Surrogate-model predictions for possibly hypothetical materials (not calculations).

With an ML model of a learned potential, we obtain for SiTaAlON glass (15.5 at.% Si, 11.2 at.% Ta, 8.4 at.% Al, 51.2 at.% O and 13.6 at.% N) a volumetric mass density of 4.37 g/cm3.
With an ML model of a learned potential, we obtain for amorphous Sr34Si33Al33 oxide a volumetric mass density of 3.28 g/cm3.
Calculations on amorphous Sb66Sc19Sr15 oxynitride with 22% N with an ML model of a learned potential yield a volumetric mass density of 4.81 g/cm3.
Calculations on Te-Ge-Sb glass (41 at.% Ge and 6 at.% Sb, balance Te) with an ML model of a learned potential yield a volumetric mass density of 5.57 g/cm3.
With an ML model of a learned potential, we obtain for amorphous Si45Mg40Ti15 oxide a volumetric mass density of 2.76 g/cm3.
Calculations on Ga-Si-Te glass (14 at.% Si and 13 at.% Te, balance Ga) with an ML model of a learned potential yield a volumetric mass density of 4.75 g/cm3.
With an ML model of a learned potential, we obtain for MgSiAlTiON glass (17.3 at.% Mg, 14.3 at.% Si, 9.1 at.% Al, 2.6 at.% Ti, 40.9 at.% O and 15.9 at.% N) a volumetric mass density of 2.87 g/cm3.
Calculations on TiMgTaON glass (17.6 at.% Ti, 18 at.% Mg, 4.4 at.% Ta, 51.6 at.% O and 8.4 at.% N) with an ML model of a learned potential yield a volumetric mass density of 4.52 g/cm3.
With an ML model of a learned potential, we obtain for amorphous Sb31Te50Se19 a volumetric mass density of 5.81 g/cm3.
Calculations on amorphous Al69Si26Ta5 oxide with an ML model of a learned potential yield a volumetric mass density of 3.04 g/cm3.
With an ML model of a learned potential, we obtain for SiLaScON glass (15 at.% Si, 15 at.% La, 10.6 at.% Sc, 40.9 at.% O and 18.4 at.% N) a volumetric mass density of 4.62 g/cm3.
Calculations on SiTaON glass (24.6 at.% Si, 8.2 at.% Ta, 61.8 at.% O and 5.4 at.% N) with an ML model of a learned potential yield a volumetric mass density of 3.52 g/cm3.
Calculations on magnesium titanium silicon oxide glass (Mg0.46Ti0.28Si0.26O1.54) with an ML model of a learned potential yield a volumetric mass density of 3.21 g/cm3.
Calculations on As-S-Si-Ge glass (26 at.% S, 24 at.% Si and 22 at.% Ge, balance As) with an ML model of a learned potential yield a volumetric mass density of 3.49 g/cm3.
Calculations on aluminum tantalum titanium oxide glass (Al0.45Ta0.43Ti0.12O1.99) with an ML model of a learned potential yield a volumetric mass density of 5.18 g/cm3.
Calculations on magnesium silicon aluminum oxide glass (Mg0.5Si0.42Al0.08O1.46) with an ML model of a learned potential yield a volumetric mass density of 2.67 g/cm3.